Estimated by a model fitted to DFT

[ML-r²SCAN+rVV10] Fd-3m YIr2(111) on R-3m Ti8C5(0001): work of separation = 4.1 J/m²
[ML-r²SCAN+rVV10] HfH2(101) (I4/mmm) deposited on Zn2V2O7(110) (C2/m) (remark: this method failed a lab check: work of separation): work of separation = 2.02 J/m²
[ML-r²SCAN+rVV10] P3121 Te(10-10) on I4/mcm SrS2(100): work of separation = 0.4 J/m²
[ML-r²SCAN+rVV10] V3Ge(100) (Pm-3n) deposited on MoO2(100) (P42/mnm): work of separation = 3.19 J/m²
[ML-r²SCAN+rVV10] MgPd(111) (Pm-3m) deposited on CuGaS2(110) (I-42d) (remark: this method failed a lab check: work of separation): work of separation = 1.57 J/m²
[ML-r²SCAN+rVV10] I-4 Ni3P(101) on Pm-3m AuZn(110): work of separation = 2.58 J/m²
[ML-r²SCAN+rVV10] Pnma GeSe(100) on Pnma BiCuS2(001): work of separation = 0.4 J/m²
[ML-r²SCAN+rVV10] Ti2GaC(0001) (P63/mmc) deposited on Ta2C(0001) (P-3m1): work of separation = 5.57 J/m²
[ML-r²SCAN+rVV10] I4/mmm TaNi2(110) on Cmcm La3TaO7(110) (remark: this method failed a lab check: work of separation): work of separation = 1.39 J/m²
[ML-r²SCAN+rVV10] Pm-3m LuPd(100) on I4/mmm La2BiO2(101): work of separation = 2.22 J/m²
[ML-r²SCAN+rVV10] Ba(110)/FeB-structured TiSi(001) interface (remark: this method has passed no lab check, and failed one on pairs that react): work of separation = 1.55 J/m²
[ML-r²SCAN+rVV10] Fm-3m Au(110) on P4/mmm FePt(101): work of separation = 2.57 J/m²